Compound & Symmetry & Functional & Resistivity ρ at 300 K [uOhm cm] \\
\hline
Rb-Bi compound RbBi$_{2}$ & P6/mmm & ML-PBEsol with spin–orbit coupling & 47 \\